Surrogate-model predictions for real and hypothetical materials

## ScTa/a-Al₂O₃ interface
ML-r²SCAN results
remark: a learned potential made the glass; this method failed a lab check
effective work function: 3.5 eV

## largely disordered Ni₃Nb/a-Al₂O₃ interface, with 2 interfacial O atoms per nm²
ML-r²SCAN results
remark: a learned potential made the glass; this method failed a lab check
effective work function: 4.4 eV

## Ni₃Si/a-SiO₂ interface
ML-r²SCAN results
remark: a learned potential made the glass; this method failed a lab check
effective work function: 4.4 eV

## Tl₃In/a-ZrO₂ interface
ML-r²SCAN results
remark: a learned potential made the glass; this method failed a lab check
effective work function: 3.9 eV

## crystalline Cr₃Hf/a-ZrO₂ interface, with 2 interfacial O atoms per nm²
ML-r²SCAN results
remark: a learned potential made the glass; this method failed a lab check
effective work function: 3.6 eV

## crystalline Co₃Pt/a-ZrO₂ interface, with 2 interfacial O atoms per nm²
ML-r²SCAN results
remark: a learned potential made the glass; this method failed a lab check
effective work function: 4.9 eV

## Lu₃Ni/a-Al₂O₃ interface
ML-r²SCAN results
remark: a learned potential made the glass; this method failed a lab check
effective work function: 3.4 eV

## crystalline Au₃Ta/a-ZrO₂ interface
ML-r²SCAN results
remark: a learned potential made the glass; this method failed a lab check
effective work function: 4.2 eV

## SbSr/a-HfO₂ interface, with 2 interfacial O atoms per nm²
ML-r²SCAN results
remark: a learned potential made the glass; this method failed a lab check
effective work function: 3.9 eV

## Hf₃Bi/a-HfO₂ interface
ML-r²SCAN results
remark: a learned potential made the glass; this method failed a lab check
effective work function: 3.4 eV

## crystalline W₃TaN₄/a-Al₂O₃ interface, with 4.5 interfacial O atoms per nm²
ML-r²SCAN results
remark: a learned potential made the glass; this method failed a lab check
effective work function: 5.0 eV

## Ti₃La/a-SiO₂ interface
ML-r²SCAN results
remark: a learned potential made the glass; this method failed a lab check
effective work function: 3.2 eV

## Al₃Si/a-ZrO₂ interface
ML-r²SCAN results
remark: a learned potential made the glass; this method failed a lab check
effective work function: 3.7 eV

## largely disordered Sc₃Ni/a-Al₂O₃ interface
ML-r²SCAN results
remark: a learned potential made the glass; this method failed a lab check
effective work function: 3.3 eV

## VRe/a-ZrO₂ interface
ML-r²SCAN results
remark: a learned potential made the glass; this method failed a lab check
effective work function: 4.0 eV

## CuV/a-Al₂O₃ interface
ML-r²SCAN results
remark: a learned potential made the glass; this method failed a lab check
effective work function: 4.0 eV

## crystalline PdWC₂/a-HfO₂ interface, with 2 interfacial O atoms per nm²
ML-r²SCAN results
remark: a learned potential made the glass; this method failed a lab check
effective work function: 5.0 eV

## CuZr/a-Al₂O₃ interface
ML-r²SCAN results
remark: a learned potential made the glass; this method failed a lab check
effective work function: 3.7 eV

## crystalline VPt/a-Al₂O₃ interface, with 7 interfacial O atoms per nm²
ML-r²SCAN results
remark: a learned potential made the glass; this method failed a lab check
effective work function: 5.4 eV

## Hf₃Mn/a-Al₂O₃ interface
ML-r²SCAN results
remark: a learned potential made the glass; this method failed a lab check
effective work function: 3.6 eV

## largely disordered Mo₃La/a-Al₂O₃ interface
ML-r²SCAN results
remark: a learned potential made the glass; this method failed a lab check
effective work function: 3.4 eV

## CuTa on amorphous HfO2
ML-r²SCAN results
remark: a learned potential made the glass; this method failed a lab check
effective work function: 3.9 eV

## Lu₃Zn/a-HfO₂ interface, with 2 interfacial O atoms per nm²
ML-r²SCAN results
remark: a learned potential made the glass; this method failed a lab check
effective work function: 3.3 eV

## CoSi3 on amorphous ZrO2
ML-r²SCAN results
remark: a learned potential made the glass; this method failed a lab check
effective work function: 3.9 eV

## W₃N/a-HfO₂ interface
ML-r²SCAN results
remark: a learned potential made the glass; this method failed a lab check
effective work function: 3.9 eV

## crystalline Lu on amorphous Al2O3 with 7 O/nm² between them
ML-r²SCAN results
remark: a learned potential made the glass; this method failed a lab check
effective work function: 3.1 eV

## W₃Ga/a-HfO₂ interface
ML-r²SCAN results
remark: a learned potential made the glass; this method failed a lab check
effective work function: 4.0 eV

## crystalline Nb3HfC4 on amorphous HfO2
ML-r²SCAN results
remark: a learned potential made the glass; this method failed a lab check
effective work function: 4.1 eV

## crystalline NiW/a-Al₂O₃ interface
ML-r²SCAN results
remark: a learned potential made the glass; this method failed a lab check
effective work function: 4.4 eV

## AgSi/a-Al₂O₃ interface
ML-r²SCAN results
remark: a learned potential made the glass; this method failed a lab check
effective work function: 4.1 eV

## Rh3Os on amorphous SiO2
ML-r²SCAN results
remark: a learned potential made the glass; this method failed a lab check
effective work function: 4.6 eV

## crystalline Hf3Zr on amorphous Al2O3
ML-r²SCAN results
remark: a learned potential made the glass; this method failed a lab check
effective work function: 3.6 eV